Surrogate-model predictions

Formula; Theory; Remark; Work of separation [J/m²]
Pm-3m HfRu(100) on P63/mmc Nb4AlC3(0001); estimated r²SCAN+rVV10; -; 5.06
I4/mmm WSi2(101) on Pm-3m PrHg(111); estimated r²SCAN+rVV10; -; 2.49
tetragonal ZrAl3(001) grown on monoclinic CoGe(001); estimated r²SCAN+rVV10; -; 4.03
CsCl-type YbPd(110) grown on tetragonal CoPt(101); estimated r²SCAN+rVV10; -; 2.84
cubic LaZn(110) grown on cubic InP(110); estimated r²SCAN+rVV10; this method failed a lab check: work of separation; 1.81
interface between Ag(111) and rock salt-type NaCl(001); estimated r²SCAN+rVV10; this method failed a lab check: a work of adhesion's change between two substrates; 0.38
tetragonal Nb5Se4(100) grown on fluorite-type HgF2(111); estimated r²SCAN+rVV10; this method failed a lab check: work of separation; 1.89
Fm-3m Co2FeAl(111) on Immm Rb2PtS2(011); estimated r²SCAN+rVV10; this method failed a lab check: work of separation; 1.16
α2-Ti3Al(10-10) grown on bcc V(100); estimated r²SCAN+rVV10; -; 4.23
Pnma NiSi(001) on P-3m1 CaMg2Sb2(10-11); estimated r²SCAN+rVV10; this method failed a lab check: work of separation; 1.16
orthorhombic AuSn4(010) grown on α-Ti3SiC2(0001); estimated r²SCAN+rVV10; -; 3.45
Cu(001) on LiGaO2(010) (β-NaFeO2 structure); estimated r²SCAN+rVV10; this method failed a lab check: a work of adhesion's change between two substrates; 1.34
CaCu5-type YCo5(11-21) grown on cubic ScAuSn(110); estimated r²SCAN+rVV10; this method failed a lab check: work of separation; 3.04
hexagonal NiAs(10-10) grown on SiO2(100) [I-42d]; estimated r²SCAN+rVV10; this method failed a lab check: work of separation; 1.4
rhombohedral Ti5Al2C3(0001) grown on rhombohedral KLaO2(10-14); estimated r²SCAN+rVV10; this method failed a lab check: work of separation; 1.3
tetragonal Hf3Ge(100) grown on monoclinic CoGe(110); estimated r²SCAN+rVV10; -; 4.15
cubic Rb2Se(110) grown on tetragonal HgCdTe2(100) [zincblende (110)]; estimated r²SCAN+rVV10; -; 0.5
cubic BaO(100) grown on orthorhombic InS(100); estimated r²SCAN+rVV10; -; 0.38
cubic ScS(100) grown on hexagonal PtSn(10-10); estimated r²SCAN+rVV10; -; 1.11
cubic LaN(100) grown on cubic Cu3NbS4(110); estimated r²SCAN+rVV10; -; 1.03
P-3m1 CaZn2As2(10-11) on P2/c GdTaO4(010); estimated r²SCAN+rVV10; -; 0.63
interface between Au(001) and ruthenium diboride-type RuB2(210); estimated r²SCAN+rVV10; this method has passed no lab check, and failed one on pairs that react; 2.74
trigonal SiO2(10-11) grown on cubic Ca3BiN(110); estimated r²SCAN+rVV10; -; 2.11
I4/mmm Bi2O2Se(101) on Pc Ag2ZnSiS4(010); estimated r²SCAN+rVV10; -; 0.55
orthorhombic Ni2Ge(001) grown on rhombohedral MgAl2Se4(0001); estimated r²SCAN+rVV10; this method failed a lab check: work of separation; 0.78
L12 Ni3Si(111) grown on hexagonal Re(0001); estimated r²SCAN+rVV10; -; 4.88
NaCl-type ThGe(100) grown on cubic ZnSe2(100); estimated r²SCAN+rVV10; this method failed a lab check: work of separation; 2.32
δ-Ni2Si(001) grown on tetragonal Ni2B(211); estimated r²SCAN+rVV10; -; 3.91
Pm-3m Ba3SnO(111) on Fm-3m CdF2(111); estimated r²SCAN+rVV10; this method failed a lab check: work of separation; 2.18
cubic SrMg(110) grown on bcc Ta(100); estimated r²SCAN+rVV10; -; 2
C15 YRh2(111) grown on cubic HfRu(111); estimated r²SCAN+rVV10; -; 3.7
F-43m BAs(110) on Fd-3m Co3O4(110); estimated r²SCAN+rVV10; -; 2.01